Rough figures, taken from calculations and perturbed at random

| Compound | Space group | System | Functional | Remark | Result |
|---|---|---|---|---|---|
| CaF2 | Fm-3m | La_Ca-H_i complex | approximate HSE06 | - | neutral binding energy 4.34 eV |
| GeO2 | P42/mnm | interstitially diffusing Ar [0], rutile | approximate r2SCAN | - | migration barrier (along [0 0 1]) 0.3 eV |
| β-Ga2O3 | C2/m | S_O substitution beside Fe replacing a Ga atom | approximate HSE06 | - | binding energy for all-neutral constituents -0.09 eV |
| Ru | P63/mmc | Nb migration by the vacancy mechanism, hcp, on Ru's site, paired with a vacancy of Ru | approximate r2SCAN | - | long-range migration barrier (in all three dimensions) 2.61 eV |
| monoclinic ZrO2 | - | F substituting for O paired with an O vacancy | approximate HSE06 | - | thermodynamic +3/+2 level above the valence band 3.74 eV |
| baddeleyite-type HfO2 | - | W_Hf substitutional defect and La at a site normally held by Hf on neighbouring sites | approximate HSE06 | - | 0/-1 ionization level above the VBM 3.94 eV |
| alpha-Al2O3 | - | C_O-Mg_Al pair | approximate HSE06 | the host may rearrange around C_O–Mg_Al(+3); C_O(+4) may not be converged | pair binding energy at total charge +3 2.02 eV |
| wurtzite ZnO | - | Sn on Zn's site next to Sn on Zn's site | approximate HSE06 | Sn_Zn–Sn_Zn(+4) may not be converged | ε(+4/+2) above the valence band maximum 1.71 eV |